A fitted model's guesses for materials that may not exist

When ScNb<sub>2</sub>Ge<sub>2</sub>(210) [P4/mbm] is calculated with an ML model of the study of adsorption in HSE06+D4 (starting from r2SCAN's structures), the energy change on hydrogen adsorption using the HSE06 hybrid functional with Grimme's D4 dispersion is -1.42 eV.
When amorphous Zn9Se43Te48 is calculated with ML-r2SCAN with HSE06's shift (remark: a learned potential made the glass; this method failed a lab check), the predicted Tauc bandgap E<sub>g</sub> is 0.72 eV.
When CsRbNi<sub>2</sub>F<sub>6</sub> [P6<sub>3</sub>/mmc] is calculated with ML-r2SCAN+U (remark: without LO-TO splitting), the top zone-centre optical mode is 496 cm-1.
We ran ML-r2SCAN on La<sub>2</sub>IrCuZn(100) [P2<sub>1</sub>/m] and found that its surface energy γ is 0.82 J m⁻².
We ran ML-r2SCAN+rVV10 on P6/mmm TaB2(10-12) on P21/c Pb2O3(10-1) (remark: this method failed a lab check) and found that its interface separation energy is 4.30 J m⁻².
When C<sub>9</sub>H<sub>13</sub>NO<sub>5</sub>(110) [C2/c] (from the bulk band edges) is calculated with ML-r2SCAN, the valence band maximum below the vacuum level is 6.04 eV.
When amorphous arsenic-selenium (46 at.% As and 54 at.% Se) is calculated with an ML model of a learned potential, the dens. is 4.25 g/cm^3.
When the (110) surface of Rh2AsSi [Pnma] is calculated with ML-r2SCAN, the work function Φ is 4.88 eV.
When In0.375Al0.25Ga0.375As0.1875Sb0.8125/In0.125Al0.875P on GaAs(001) is calculated with ML-HSE06 + SOC (remark: this method failed a lab check), the conduction band step from In<sub>0.375</sub>Al<sub>0.25</sub>Ga<sub>0.375</sub>As<sub>0.1875</sub>Sb<sub>0.8125</sub> to In<sub>0.125</sub>Al<sub>0.875</sub>P is -0.17 eV.
We ran ML-r2SCAN on ZrZn<sub>2</sub> in contact with 3C-SiC(100) and found that its specific interfacial energy is 1.67 J m⁻².
When LaScCu2Al2 [P-3m1] is calculated with ML-r2SCAN, the Drude plasma frequency is 3.65 eV.
When amorphous germanium-arsenic-tellurium (52 at.% Ge, 12 at.% As and 36 at.% Te) is calculated with ML-r2SCAN+rVV10 (remark: a learned potential made the glass), the elastic modulus is 36.0 GPa.
When amorphous Al66Ti23Si11 oxide is calculated with ML-r2SCAN (remark: a learned potential made the glass), the dielectric constant κ (static) is 10.9.
When Rh<sub>3</sub>PtSn<sub>2</sub> [Pmc2<sub>1</sub>] is calculated with ML-r2SCAN, the Drude plasma frequency is 2.68 eV.
We ran ML-r2SCAN on a-Sc<sub>14</sub>Si<sub>11.5</sub>Ta<sub>10.4</sub>O<sub>52.6</sub>N<sub>11.5</sub> (remark: a learned potential made the glass) and found that its E<sub>form</sub> is -2.82 eV/atom.
We ran an ML model of a dielectric-dependent hybrid + SOC on the β-AlGaO<sub>3</sub>/β-In<sub>0.25</sub>Ga<sub>1.75</sub>O<sub>3</sub> heterojunction, coherently strained to (−201)-oriented β-Al<sub>0.25</sub>Ga<sub>1.75</sub>O<sub>3</sub> (remark: this method failed a lab check) and found that its conduction band step from β-AlGaO<sub>3</sub> to β-In<sub>0.25</sub>Ga<sub>1.75</sub>O<sub>3</sub> is -0.93 eV.
We ran ML-r2SCAN on Nb<sub>2</sub>AsP(110) [Imm2] and found that its work function Φ is 4.15 eV.
When amorphous arsenic-antimony-selenium (3 at.% As, 18 at.% Sb and 79 at.% Se) is calculated with ML-r2SCAN+rVV10 (remark: a learned potential made the glass), the elastic modulus is 15.7 GPa.
We ran ML-r2SCAN on Y<sub>2</sub>InB<sub>2</sub> [P-6m2] and found that its Drude plasma frequency is 4.29 eV.
We ran ML-HSE06 on NiTiMoO<sub>6</sub> [P-42<sub>1</sub>m] and found that its formation energy from the elements is -2.16 eV/atom.
We ran ML-HSE06 on magnesium metatitanate [P321] and found that its high-frequency dielectric constant is 4.28.
We ran an ML model of a dielectric-dependent hybrid + SOC on the BaTi<sub>0.5</sub>Ge<sub>0.5</sub>O<sub>3</sub>/KTa<sub>0.25</sub>Nb<sub>0.75</sub>O<sub>3</sub> heterojunction, coherently strained to (001)-oriented BaTi<sub>0.5</sub>Ge<sub>0.5</sub>O<sub>3</sub> (remark: this method failed a lab check) and found that its conduction band step from BaTi<sub>0.5</sub>Ge<sub>0.5</sub>O<sub>3</sub> to KTa<sub>0.25</sub>Nb<sub>0.75</sub>O<sub>3</sub> is -1.37 eV.
When the H interstitial (H<sub>i</sub>) in Ag<sub>2</sub>Ti<sub>4</sub>O<sub>9</sub> [C2/m] is calculated with ML-HSE06 (remark: further charges may be stable), the transition level ε(−/0) measured from the VBM is 3.00 eV.
We ran ML-r2SCAN on W in Pd at 700 K and found that its free energy of solute segregation to grain boundaries is -0.15 eV.
When Na11Sb2W6N19 [P2/m] is calculated with ML-G0W0 with spin-orbit coupling, the predicted energy gap is 3.11 eV.
We ran ML-r2SCAN and r2SCAN+rVV10 on Sr<sub>4</sub>SnAs<sub>4</sub> [P4<sub>2</sub>/nmc] and found that its high-frequency dielectric constant is 8.5.
When TaRu on InGaP2(001) is calculated with ML-r2SCAN, the specific interfacial energy is 0.29 J m⁻².
We ran ML-HSE06 on Na<sub>2</sub>As<sub>2</sub>O<sub>4</sub>(OH)<sub>4</sub>·6H<sub>2</sub>O [P-1] and found that its high-frequency dielectric constant is 2.27.
When amorphous silicon-antimony-selenium (14 at.% Si, 19 at.% Sb and 67 at.% Se) is calculated with ML-HSE06 (remark: a learned potential made the glass), the predicted bandgap without tail states is 2.22 eV.
When Zn<sub>3</sub>SiP<sub>2</sub>Br<sub>4</sub> [P-4m2] is calculated with ML-r2SCAN+rVV10, the formation energy from the elements is -0.71 eV/atom.
We ran ML-r2SCAN+rVV10 with HSE06 band edges on the SrAl<sub>4</sub>O<sub>7</sub>(100) [C2/c]/GaAs(100) [F-43m] heterojunction and found that its valence band step from GaAs to SrAl<sub>4</sub>O<sub>7</sub> is -3.25 eV.
When La6Y3Hf6Ga16Pt7 [Fm-3m] is calculated with ML-r2SCAN+rVV10, the bulk modulus B is 106 GPa.